Estimated by a model fitted to DFT

| Crystal | Space group | Case | Method | Remark | Result |
|---|---|---|---|---|---|
| theta-aluminum(III) oxide | - | Zn substituting for Al next to S substituting for O (Zn_Al–S_O) | ML-estimated hybrid DFT (HSE06) | shallow levels aren't counted | transition level (4+/3+) above E_v 0.32 eV |
| carbon (C) | Fd-3m | Ti on a lattice site next to Ge on a lattice site (Ti_C–Ge_C) | surrogate hybrid DFT (HSE06) | shallow levels aren't counted | acceptor level (0/1-) above E_v 4.46 eV |
| wurtzite AlN | P63mc | Ga on N's site next to Li on Al's site | estimated hybrid DFT (HSE06) | shallow levels aren't counted | acceptor level (0/1-) above E_v 3.11 eV |
| monoclinic zirconium(IV) oxide | P21/c | V_Zr-mediated Re_Zr diffusion, q=-1 | ML-predicted hybrid DFT (HSE06) | - | migration barrier 3.34 eV |
| zinc-blende boron nitride | - | Y substituting for B next to Se substituting for N (Y_B–Se_N) | ML-hybrid DFT (HSE06) | shallow levels aren't counted | transition level (1+/1-) above E_v 5.32 eV |
| diamond-cubic germanium | Fd-3m | K_i diffusion, q=+1 | ML-predicted hybrid DFT (HSE06) | - | migration barrier 1.33 eV |
| 4H-SiC | P63mc | S on C's site next to interstitial Co | estimated hybrid DFT (HSE06) | shallow levels aren't counted | donor level (1+/0) below E_c 0.3 eV |
| zinc-blende GaAs | F-43m | Si on Ga's site next to Te on As's site | estimated hybrid DFT (HSE06) | - | pair binding energy (energy released on pairing) for E_F at the CBM -0.25 eV |
| hafnon (hafnium(IV) silicate) | - | Zn substituting for Si next to Ta substituting for Si (Zn_Si–Ta_Si) | ML-estimated hybrid DFT (HSE06) | shallow levels aren't counted | acceptor level (0/1-) above E_v 1.43 eV |
| diamond cubic elemental silicon | Fd-3m | Si self-interstitial next to Ag on a lattice site (Si_i–Ag_Si) | ML-predicted hybrid DFT (HSE06) | shallow levels aren't counted | donor level (1+/0) above E_v 0.67 eV |
| rock-salt titanium(IV) carbide | Fm-3m | V_C-mediated Pt_C diffusion | ML-DFT (r2SCAN) | - | migration barrier 4.92 eV |
| hafnium(IV) oxide (HfO2) | Pca21 | N interstitial defect next to F substituting for O (N_i–F_O) | ML-estimated hybrid DFT (HSE06) | - | pair binding energy (energy released on pairing) for (F_O–N_i)^3+ formed from F_O^1+ + N_i^2+ -0.16 eV |
| hexagonal La2O3 | P-3m1 | vacancy of O next to interstitial Be | ML-estimated hybrid DFT (HSE06) | shallow levels aren't counted | transition level (0/2-) below E_c 0.46 eV |
| Nb | Im-3m | F migration by the vacancy mechanism, bcc, on Nb's site, paired with a vacancy of Nb | ML-DFT (r2SCAN) | - | migration barrier 1.07 eV |
| Sc2O3 | Ia-3 | Fe migration by the interstitial mechanism, bixbyite, charge +3 | ML-predicted hybrid DFT (HSE06) | - | migration barrier 1.58 eV |
| beta-Ga2O3 | C2/m | Cl on O's site next to W on Ga's site | ML-predicted hybrid DFT (HSE06) | shallow levels aren't counted | double donor level (2+/1+) above E_v 2.95 eV |